# Properties predicted by machine learning for possibly hypothetical materials

ML-r²SCAN+rVV10 with HSE06 band edges run on Cu(110) (Fm3̄m) on GeTe(110) (Fm3̄m) (remark: this method failed a lab check) finished: Ec − EF at the interface = 0.31 eV
ML-r²SCAN+rVV10 with HSE06 band edges run on K(100) (Im3̄m) on SrTe(100) (Fm3̄m) (remark: this method failed a lab check) finished: Ec − EF at the interface = -0.01 eV
ML-HSE06 + SOC run on In₀.₅Al₀.₅As/AlAs₀.₆₈₇₅P₀.₃₁₂₅ heterojunction, (001) orientation, at the in-plane lattice constant of GaAs (remark: this method failed a lab check) finished: Ec(AlAs₀.₆₈₇₅P₀.₃₁₂₅) - Ec(In₀.₅Al₀.₅As) = -0.15 eV
ML-r2SCAN run on cubic Ta₂Nb₂₄Co₂Bi₇ intermetallic in No. 225, (2 2 1) facet finished: electron work function = 3.83 eV